1. Ti4P3/Ge(111): ML-r²SCAN with HSE06 band edges (remark: this method failed a lab check) barrier height Φ_Bn 0.54 eV